orthorhombic Ti2WO6 (space group Pbcn) was studied in ML-r2SCAN+U and HSE06, where its reflectance below the gap equals 0.221.